formula  system  method  IP [eV]
vacancy-ordered double perovskite cesium zirconium chloride  (221) face  ML-r2SCAN+rVV10  7.3